crystal & space group & case & functional & ionization potential [eV] \\
\hline
rhenium(IV) fluoride (ReF$_{4}$) & P2/c & (011) surface plane, from the bulk band edges & ML-HSE06 & 9.24 \\
Ag$_{2}$SrI$_{2}$F$_{2}$(201) surface & P4/nmm & from the bulk band edges & ML-HSE06 & 6.02 \\